Values estimated by a neural network for known or invented materials (not first-principles results).

## ReBa₂NaO₆ [#166], at 300 K
ML-r²SCAN results
κ_lat without phonon-isotope scattering: 1.61 W/mK